Properties predicted by machine learning for materials that may not exist:

Within ML-HSE06, GeIrO4 (space group P-3, #147) is found to have a predicted bandgap of 0.67 eV.
HgAs2 (space group Pna21, #33) was studied in ML-GW (G0W0 from r2SCAN), where its predicted bandgap equals 0.99 eV.
Within ML-HSE06, CeYbSi2O7 (space group C2, #5) is found to have a predicted bandgap of 2.25 eV.
HgAlF6 (space group P-1, #2) was studied in ML-HSE06, where its predicted bandgap equals 1.94 eV.
Within ML-HSE06, Rb2As4S7 (space group P21/c, #14) is found to have a predicted bandgap of 2.48 eV.
Within ML-HSEsol, NaMg15Zn15GaTe32 (space group P1, #1) is found to have a predicted bandgap of 2.31 eV.
Within ML-HSE06, PbTiS3 (space group Cmc21, #36) is found to have a predicted bandgap of 0.99 eV.
Within ML-HSE06, CdAlAsSe (space group P3m1) is found to have a predicted bandgap of 1.94 eV.